Cd(NH3)2Br2 (space group P2_12_12) / ML-r2SCAN+rVV10 shifted to the HSE06 gap / onset of direct absorption at 1 per μm 4.7 eV
La4BiSb9Pd7 (space group P6_3/mmc) / ML-DFT-r2SCAN / cohesive energy with spin-orbit coupling 4.1 eV/atom